Machine-learning estimates, not calculations

ML-HSE06 gives F on O's site next to interstitial Mn in theta-Al2O3 in C2/m an association energy for E_F = E_v + E_g/2 (positive = bound) of -0.48 eV. ML-predicted HSE06 gives Ca on Zr's site next to Sb on Zr's site in monoclinic ZrO2 in P21/c an association energy for Ca_Zr× + Sb_Zr• → (Ca_Zr–Sb_Zr)• (positive = bound) of 0.35 eV.